{"compound": "hexagonal CdS(10-10)/hexagonal Si3N4(10-10) stack", "method": "ML-r²SCAN+rVV10", "remark": "this method failed a lab check", "work of separation (WoS) [J/m2]": 1.3}
{"compound": "monoclinic As2Te3(001)/cubic Ge(100) stack", "method": "ML-r²SCAN+rVV10", "remark": "this method failed a lab check", "work of separation (WoS) [J/m2]": 1.0}
{"compound": "orthorhombic ScSi(010)/tetragonal NdOBr(001) stack", "method": "ML-r²SCAN+rVV10", "remark": "this method failed a lab check", "work of separation (WoS) [J/m2]": 0.4}
{"compound": "cubic LiCl(100)/rhombohedral LaAlO3(10-14) stack", "method": "ML-r²SCAN+rVV10", "remark": "this method failed a lab check", "work of separation (WoS) [J/m2]": 0.8}
{"compound": "tetragonal Ba2SnO4(001)/cubic Ge(111) stack", "method": "ML-r²SCAN+rVV10", "remark": "this method failed a lab check", "work of separation (WoS) [J/m2]": 0.9}
{"compound": "cubic PbS(100)/triclinic HfZrO4(110) [baddeleyite (110)] stack", "method": "ML-r²SCAN+rVV10", "remark": "this method failed a lab check", "work of separation (WoS) [J/m2]": 0.9}
{"compound": "Pa-3 MgTe2(100) on P21/c TaON(11-1)", "method": "ML-r²SCAN+rVV10", "remark": "this method failed a lab check", "work of separation (WoS) [J/m2]": 0.7}
{"compound": "orthorhombic PtSi(100)/tetragonal GeO2(110) stack", "method": "ML-r²SCAN+rVV10", "remark": "this method failed a lab check", "work of separation (WoS) [J/m2]": 1.5}
{"compound": "orthorhombic PtSi(101)/orthorhombic AlTaO4(010) stack", "method": "ML-r²SCAN+rVV10", "remark": "this method failed a lab check", "work of separation (WoS) [J/m2]": 1.0}
{"compound": "hexagonal AlN(10-10)/orthorhombic Sr2PdO3(001) stack", "method": "ML-r²SCAN+rVV10", "remark": "this method failed a lab check", "work of separation (WoS) [J/m2]": 1.5}
{"compound": "P21/c Ag2SiS3(10-1) on Pm-3m NdHg(100)", "method": "ML-r²SCAN+rVV10", "remark": "this method failed a lab check", "work of separation (WoS) [J/m2]": 2.4}
{"compound": "hexagonal Be(0001)/cubic Mg3NF3(100) stack", "method": "ML-r²SCAN+rVV10", "remark": "this method failed a lab check", "work of separation (WoS) [J/m2]": 0.9}
{"compound": "cubic KTaO3(100)/cubic GaAs(100) stack", "method": "ML-r²SCAN+rVV10", "remark": "this method failed a lab check", "work of separation (WoS) [J/m2]": 0.8}
{"compound": "P-3m1 MgI2(0001) on Pnma GeS(100), fit 2", "method": "ML-r²SCAN+rVV10", "remark": "this method failed a lab check", "work of separation (WoS) [J/m2]": 0.2}
{"compound": "C15 YRh2(111)/hcp Lu(0001) stack", "method": "ML-r²SCAN+rVV10", "remark": "this method failed a lab check", "work of separation (WoS) [J/m2]": 3.7}
{"compound": "rhombohedral RbSmO2(0001)/fcc Cu(110) stack, coincidence cell 4", "method": "ML-r²SCAN+rVV10", "remark": "this method failed a lab check", "work of separation (WoS) [J/m2]": 0.4}